Surrogate-model predictions

| Formula | Space group | System | Functional | Migration barrier [eV] |
|---|---|---|---|---|
| ZnTe | F-43m | S migration by the vacancy mechanism, zinc-blende, on Te's site, paired with a vacancy of Te, charge +2 | ML-estimated r²SCAN | 1.43 |
| SiC | P63mc | N migration by the vacancy mechanism, 4H, on Si's site, paired with a vacancy of Si, charge 0 | estimated r²SCAN | 6.45 |
| SiO2 | P3221 | H migration by the interstitial mechanism, α-quartz, charge +1 | estimated r²SCAN | 0.49 |
| Y2O3 | Ia-3 | Se migration by the interstitial mechanism, bixbyite, charge 0 | surrogate HSE | 1.09 |
| hexagonal TaN (tantalum nitride) | P-6m2 | vacancy-mediated Ca diffusion on the Ta sublattice, WC-type | ML-estimated r²SCAN | 3.83 |
| hexagonal BeO (beryllium oxide) | P6_3mc | vacancy-mediated Fe diffusion on the Be sublattice, wurtzite, charge state -1 | ML-estimated HSE | 2.32 |
| Au | Fm-3m | Re migration by the vacancy mechanism, fcc, on Au's site, paired with a vacancy of Au | estimated r²SCAN | 1.41 |
| Cu (copper) | - | vacancy-mediated Cl diffusion on the Cu sublattice | ML-predicted r²SCAN | 0.83 |
| TiN | Fm-3m | Ni migration by the vacancy mechanism, rock-salt, on N's site, paired with a vacancy of N | ML-estimated r²SCAN | 4.25 |
| rhombohedral Al2O3 (aluminum oxide) | R-3c | interstitial Sb diffusion, corundum, charge state +3 | ML-predicted r²SCAN | 2.99 |
| Nb | Im-3m | He migration by the interstitial mechanism, bcc | surrogate r²SCAN | 0.13 |
| tetragonal GeO2 (germania) | P4_2/mnm | interstitial Cr diffusion, rutile, charge state +2 | ML-estimated r²SCAN | 1.03 |
| Si (silicon) | - | vacancy-mediated vanadium diffusion on the Si sublattice, charge state 0 | ML-predicted HSE | 1.82 |
| monoclinic ordered Hf0.5Zr0.5O2 | Pc | interstitial Mn diffusion, ordered ferroelectric, charge state +4 | surrogate r²SCAN | 2.47 |
| tetragonal TiO2 (titanium dioxide) | P4_2/mnm | vacancy-mediated F diffusion on the O sublattice, rutile, charge state +1 | ML-predicted r²SCAN | 1.85 |
| InP (indium phosphide) | - | interstitial Au diffusion, charge state -1 | ML-r²SCAN | 0.71 |
| GaP (gallium phosphide) | - | vacancy-mediated F diffusion on the P sublattice, charge state +3 | ML-estimated r²SCAN | 2.47 |
| Mo (molybdenum) | - | vacancy-mediated P diffusion on the Mo sublattice | surrogate r²SCAN | 1.46 |
| cubic BAs (boron arsenide) | F-43m | vacancy-mediated Be diffusion on the B sublattice, zinc-blende, charge state +2 | estimated r²SCAN | 3.07 |
| tetragonal SrTiO3 (STO) | I4/mcm | vacancy-mediated N diffusion on the O sublattice, tetragonal, charge state -1 | estimated HSE | 2.35 |
| ZnSe (zinc selenide) | - | interstitial Co diffusion, charge state 0 | estimated r²SCAN | 0.29 |
| rhombohedral LiTaO3 (lithium tantalate) | R3c | interstitial Cu diffusion, rhombohedral, charge state 0 | estimated HSE | 0.75 |
| tetragonal ordered In0.5Ga0.5As | P-4m2 | interstitial Ti diffusion, ordered zinc-blende, charge state +1 | estimated r²SCAN | 0.96 |
| cubic Y3Al5O12 (YAG) | Ia-3d | interstitial Mo diffusion, garnet, charge state +6 | ML-predicted HSE | 1.95 |
| cubic ZnS (zinc sulphide) | F-43m | interstitial Sb diffusion, zinc-blende, charge state +1 | surrogate r²SCAN | 0.78 |
| GaSb (gallium antimonide) | - | interstitial S diffusion, charge state 0 | ML-r²SCAN | 0.79 |
| CdTe (cadmium telluride) | - | interstitial Be diffusion, charge state +2 | surrogate r²SCAN | 0.72 |
| trigonal La2O3 (lanthana) | P-3m1 | interstitial Ag diffusion, hexagonal, charge state +2 | surrogate r²SCAN | 0.81 |
| SiGe | F-43m | vanadium migration by the interstitial mechanism, ordered zinc-blende, charge -1 | ML-estimated r²SCAN | 1.2 |
| Rh (rhodium metal) | - | vacancy-mediated In diffusion on the Rh sublattice | ML-predicted r²SCAN | 2.05 |
| orthorhombic TiSi2 (titanium disilicide) | Fddd | vacancy-mediated Te diffusion on the Si sublattice, C54 | ML-r²SCAN | 1.19 |